Surrogate-model predictions for known or invented materials (not simulated directly):

The (012) surface of Cr4NbB4 [Immm] was studied in ML-DFT-r2SCAN, where its surface energy equals 3.19 J/m2. IrPt7Si2(100) [Pmm2] was studied in ML-DFT-r2SCAN, where its surface energy equals 1.80 J/m2. Within ML-DFT-r2SCAN, Ga2IPt(101) [P4/mmm] is found to have a surface energy of 0.22 J/m2. Within ML-DFT-r2SCAN, the (110) surface of NaLiInGaS4 [I-4m2] is found to have a surface energy of 0.47 J/m2.